Predictions of a model fitted to DFT for known or invented materials (not simulated directly)

hexagonal CaPdTe (space group #194), calculated at 300 K
functional: ML-r2SCAN
thermal diffusivity α (lattice only): 0.67 mm²/s

AlAs(110) [F4̄3m] with a BaPd(010) [Cmcm] overlayer
functional: ML-r²SCAN+rVV10
minimum interfacial distance: 2.57 Å